Task: estimate the ML-DFT (r2SCAN) result for AgB5S8 (F-43m).
Answer: r2SCAN high-frequency relative permittivity 7.23